Surrogate-model predictions for possibly hypothetical materials (not calculations):

Calculations on Cd3TeO6 (R-3) with ML-hybrid DFT (HSE06) yield a predicted E_gap of 2.5 eV.
Calculations on Pb(001) on WSi2(001) (molybdenum disilicide structure) with ML-r²SCAN+rVV10 (remark: this method failed a lab check) yield a work of separation (WoS) of 1.4 J/m2.
With ML-hybrid DFT (HSE06), we obtain for Li4ScRe6F (Cm) a predicted E_gap of 0.0 eV.
With ML-hybrid DFT (HSE06), we obtain for the (101) face of CrPSeS3 (C2/m) (from the bulk band edges) an IP of 6.5 eV.
With ML-r²SCAN+U, we obtain for IrLu2ZnO6 (P1) an effective mass of a hole (m*h) of 6 m0.
Calculations on a neutral Te-site vacancy in SbTe (P-3m1) (Te-rich) with ML-r²SCAN+rVV10 yield a defect formation enthalpy ΔHf of 1.5 eV.
With ML-DFT (r2SCAN), we obtain for amorphous SiO2/HfO2 with a mixed-oxide dipole layer (75% Ac, 25% B) (remark: a learned potential made the glass; this method failed a lab check; the HfO2 is largely crystalline) a Vth shift of -0.54 V.
With ML-r²SCAN and HSE06, we obtain for Bi(SeO4)Cl (P1) an ε(0) of 20.